Compound & Space group & Functional & Minimum unscreened plasma energy over polarizations [eV] \\
\hline
monoclinic As2BaPd3 & C2/m, #12 & ML-DFT-r2SCAN & 1.99 \\